formula; space group; case; method; remark; result
Ni11U3Sb4O29; R-3m; -; ML-r²SCAN+U; -; heat of formation -1.87 eV atom⁻¹
LuCuSe2; C2/m; (20-1) surface; ML-r²SCAN; -; valence band maximum below the vacuum level 5.05 eV
a-Hf-Al-Si-O (cation ratio Hf:Al:Si = 57:30:13); -; -; ML-r²SCAN; a learned potential made the glass; dielectric constant κ (static) 13.6
TaP2 (10-11) surface; P6/mmm; -; an ML model of the study of adsorption in HSE06+D4 (starting from r²SCAN's structures); -; HSE06-D4 Ead of H -0.38 eV